These calculated values have been blurred a little, so none is exact

* 4H-SiC, O at a site normally held by C as a nearest neighbour of Ge occupying one Si site: approximate HSE06 (+2/+1) level measured from the valence band maximum 1.65 eV